Estimates, from a fitted model

# ML-estimated volume per atom [Å^3]
V6Fe4Sn3O24 is 11.49
MnBC₅Br₂O₅ is 18.25
KSbC₃F₅ is 16.10
Zr₃HfN is 18.85
Rb₂AgInBr₆ is 32.9
RbNdF₄ is 16.76
CsHSeO₃ (P1̄, No. 2) is 17.79
RbNdHgSe3 is 30.2
SnH9C4N3 is 10.98
RbNi₂Pb is 25.6
TmAu₂Ge₂ is 18.98
H₅FeC₈S₃Se₂ is 15.38
Li₃As₇ is 21.6
LiH₉S₂C₅O₁₂ is 10.19
K₂Si₂Ru (Pnnm, No. 58) is 26.3
BeBaBr4 is 31.3